{"compound": "MoSi2(110)–single-layer GeSe interface", "method": "ML-r²SCAN+rVV10", "unrelaxed work of separation [J/m²]": 1.4}
{"compound": "AlRu/a-Al2O3", "method": "ML-r²SCAN", "remark": "a learned potential made the glass; this method failed a lab check", "effective work function [eV]": 3.9}
{"compound": "Co(0001)/wurtzite-structured AlN(11−20)", "method": "ML-r²SCAN+rVV10 with HSE06 band edges", "electron barrier [eV]": 2.9}
{"compound": "InHf4N2", "space_group": "P63/mmc", "method": "ML-r²SCAN", "estimated band gap [eV]": 0.0}
{"compound": "Y5Al5Si6N18", "space_group": "P-1", "method": "ML-r²SCAN", "electron effective mass [electron masses]": 1.8}
{"compound": "Ca7Cu5P14Pt28Au", "space_group": "P-4m2", "method": "ML-r²SCAN", "formation energy [eV per atom]": -0.8}
{"compound": "Ac2GdKO4I2", "space_group": "P4/mmm", "method": "ML-r²SCAN+rVV10", "shear modulus [GPa]": 23}
{"compound": "Rh6Ba2PTe", "space_group": "C2/m", "method": "ML-r²SCAN+rVV10", "plasma frequency [eV]": 2.5}
{"compound": "BeMgS2", "space_group": "I-42d", "system": "Fe substituting for Mg (FeMg)", "method": "ML-r²SCAN with HSE06 band edges", "remark": "further charges may be stable", "transition level above valence band (+1/0) [eV]": 1.3}
{"compound": "Sn4Ni2ScCa", "space_group": "Amm2", "method": "ML-r²SCAN", "shear modulus [GPa]": 33}
{"compound": "non-crystalline Zn0.66B0.19Mg0.15O0.44N0.44", "method": "ML-r²SCAN+rVV10", "remark": "a learned potential made the glass", "formation energy [eV/atom]": -1.2}
{"compound": "Br impurity in Al at T = 600 K", "method": "ML-r²SCAN", "free energy of segregation to grain boundaries [eV]": -1.6}
{"compound": "interface of In0.3125Ga0.6875P with Hg0.1875Zn0.8125S0.5Se0.5 on a (001) GaAs substrate", "method": "ML-HSE06 + spin-orbit coupling", "remark": "this method failed a lab check", "electron barrier from the first layer into the second [eV]": -0.5}
{"compound": "ScRh/ZnTe(001) metal-semiconductor junction", "method": "ML-r²SCAN", "interface energy [J/m²]": 0.5}
{"compound": "non-crystalline La2O3-doped ZnO (3.6 mol% La2O3)", "method": "ML-r²SCAN+rVV10", "remark": "a learned potential made the glass", "formation energy [eV/atom]": -1.7}
{"compound": "Al2SrS4(111)", "space_group": "P4/m", "method": "ML-r²SCAN", "ionization energy [eV]": 6.1}
{"compound": "Lu4Sb12Te3Se21", "space_group": "P21/c", "method": "ML-r²SCAN", "electronic permittivity by r2SCAN": 13}
{"compound": "stack of two InGeTe3 monolayers", "method": "ML-r²SCAN+rVV10", "remark": "this method failed a lab check", "work of separation [J/m²]": 0.26}
{"compound": "non-crystalline Si0.52Nb0.33Zr0.15O1.52N0.43", "method": "ML-r²SCAN+rVV10", "remark": "a learned potential made the glass", "Young's modulus [GPa]": 98}
{"compound": "Pt in Ti at 450 K", "method": "ML-r²SCAN", "free energy of segregation to grain boundaries [eV]": -0.4}
{"compound": "CaBa2GeSe4", "space_group": "P2/m", "method": "ML-HSE", "electronic permittivity": 6.4}
{"compound": "Mg2Co3P", "space_group": "P63/mmc", "system": "(11-20) surface", "method": "ML-r²SCAN", "surface energy [J/m²]": 1.7}
{"compound": "SnGe3Si", "space_group": "Cm", "system": "interstitial H", "method": "ML-HSE", "remark": "further charges may be stable", "transition level above valence band (+1/0) [eV]": 0.4}
{"compound": "In0.0625Al0.9375Sb/In0.6875Al0.125Ga0.1875As on InAs(110)", "method": "ML-HSE06 + spin-orbit coupling", "remark": "this method failed a lab check", "electron barrier from the first layer into the second [eV]": -1.2}